Estimates for ideal, clean interfaces

formula  theory  work of separation per unit area [J/m2]
Ru(0001) (P6<sub>3</sub>/mmc) on MgAg(111) (Pm-3m)  surrogate r2SCAN+rVV10  2.95